Estimates, from a fitted model

# ML-estimated highest phonon frequency [cm⁻¹]; ML-estimated formation enthalpy [eV atom⁻¹]; ML-estimated shear modulus [gigapascals]; ML-estimated coefficient of thermal conductivity [W/(m K)]
SrPr$_2$ZnO$_5$ = 632 -3.15 63 2.02
Na$_{0.2}$Li$_{0.8}$K$_2$As = 403 -0.56 10 1.12
SnCoF$_4$ (space group I4$_1$/a, #88) = 507 -2.29 21 1.47
Rb2PtI4 = 182 -1.08 5.5 0.67
ordered Ba$_{0.5}$Ca$_{0.5}$SnO$_3$ (space group Cmcm, #63) = 768 -2.59 90 3.47
MnCoO$_2$ = 498 -1.67 57 6.5
Rb2MnBr6 = 240 -1.41 6.8 0.60
OsBr$_4$ (osmium tetrabromide) = 288 -0.31 7.4 1.41
Sc$_2$Zn$_3$O$_6$ = 656 -2.76 59 11.0
CsMoN$_2$ = 941 -0.50 29 6.1
FeAsSe$_3$ = 313 -0.27 17 3.13
Ba2Eu6ZrTeO15 = 689 -3.19 51 1.90
Si$_7$H$_{15}$ = 2485 0.06 6.7 8.5
Mg$_{0.85}$Zn$_{0.15}$SiN$_2$ (space group Pna2$_1$, #33) = 977 -1.35 110 12.9
NaFe(SO$_4$)$_2$ (sodium iron(III) sulfate) = 1265 -1.73 31 3.56
Pr$_4$Al$_2$O$_9$ (space group P2$_1$/c, #14) = 808 -3.65 57 3.07
Cd$_2$Te$_2$Pd$_3$S$_6$ = 355 -0.40 18 2.00
NbTe4Mo2 = 285 -0.41 23 2.18
ordered NiPSe$_{2.5}$S$_{0.5}$ (space group R$\bar{3}$, #148) = 524 -0.32 20 4.98
K$_3$Y$_{0.98}$Ce$_{0.02}$P$_2$O$_8$ = 1116 -2.95 31 1.88
Na$_2$Se$_5$ = 253 -0.54 9 0.91
La$_{0.9}$Eu$_{0.1}$B$_6$ = 1241 -0.54 120 58
Hf0.82Zr0.18SiO4 = 1026 -3.55 110 9.6
Sr$_2$Fe$_{0.8}$Ni$_{0.2}$TeO$_6$ = 759 -2.32 62 3.20
Li$_2$Ba(WO$_4$)$_2$ = 929 -2.57 33 1.62
CaIr$_{0.2}$Pt$_{0.8}$O$_3$ = 669 -1.81 63 5.1
Rb$_2$NaFeCl$_6$ = 297 -1.81 11 1.20
As$_{0.09}$P$_{0.91}$ = 497 -0.04 22 8.4
Fe$_{0.828}$Cu$_{0.092}$O = 599 -1.49 53 3.97
PrSc3(LaO3)4 = 674 -3.87 79 2.52
GaAs$_{0.67}$P$_{0.33}$ = 353 -0.46 50 16.2
Fe0.98Ni0.02Se = 276 -0.35 19 4.34